Surrogate-model predictions for possibly hypothetical materials (not simulated directly):

ML-r2SCAN+rVV10 with HSE06 band edges run on zabuyelite-type lithium carbonate (001)–platinum (111) interface finished: barrier height ΦBn = 5.04 eV